Wherever a method is named below, the value is a machine-learned estimate of what it would give, not a calculation or measurement. Some random noise has been added.

The ML-estimated HSE06 value of the association energy (energy released on pairing, with all species neutral) for Al at a site normally held by B and substitutional Bi on the As site on neighbouring sites in zinc-blende BAs is 0.02 eV.
At the ML-estimated HSE06 level, the neutral-pair binding energy for bulk 2H-WS2 containing Sb substituting for S and P on the W sublattice as nearest neighbours is 1.3 eV.
With exchange and correlation described by ML-estimated HSE06, the binding energy (energy released when two neutral defects form a neutral pair) for a defect pair in rock-salt MgO with a single Zr atom replacing Mg next to substitutional Sr on the Mg site is about 0.6 eV.
ML-estimated HSE06 puts the binding energy (separated minus paired, all defects neutral) for one Cd atom in place of a host B atom adjacent to O at a site normally held by As in zinc-blende BAs at 3.3 eV.
For the S-on-Se substitution as a nearest neighbour of Te on the Se sublattice in bulk 2H-WSe2, the ML-estimated HSE06 pair stabilization energy (energy saved by combining two neutral defects into a neutral complex) is 0.4 eV.
Question: For the 1NN complex of one Mn atom adsorbed on the sheet with an adsorbed Sc atom in monolayer WS2, what is the pair binding strength (energy by which the neutral pair lies below its separate neutral constituents) in ML-estimated HSE06? Answer: about 2.7 eV.
ML-estimated HSE06 predicts the pair binding energy for the O-on-P substitution in the first coordination shell of Ag at an interstitial site in zinc-blende GaP (remark: all defects neutral) to be 0.8 eV.
Within ML-estimated HSE06, the pairing energy (isolated neutral defects minus neutral pair, positive if bound) for the centre in InGaAs2 (P-4m2) resulting from the capture of interstitial Co by an empty Ga lattice site comes to 3.68 eV.
In this work, the neutral-pair binding energy (positive when the pair is more stable than its separate neutral parts) for F at an interstitial site taken up by the V_O defect in hafnon, HfSiO4 at the ML-estimated HSE06 level is 8.48 eV.
The ML-estimated HSE06 data give the neutral-pair binding energy (positive when the pair is more stable than its separate neutral parts) for the nearest-neighbour pair of Ag at an interstitial site and the Na_i defect in SiC (P63mc) as 2.3 eV.
Entry for a complex of Co at an interstitial site and the W interstitial at nearest-neighbour separation in bulk 2H-WSe2: ML-estimated HSE06 binding energy (neutral pair relative to its separate neutral parts, positive if bound) = 0.7 eV.
Our ML-estimated HSE06 estimate of the defect binding energy (pair and separate parts all uncharged, positive means bound) for a pair of adjacent defects in In2O3 comprising Si occupying one O site and Si occupying one O site is 0.81 eV.
